formula, space group, functional, photon energy hν at the 10 per micron onset of direct absorption [eV]
KV₃Si₂O₉, P6₃/mmc, ML-r²SCAN+U shifted to the HSE06 gap, 3.01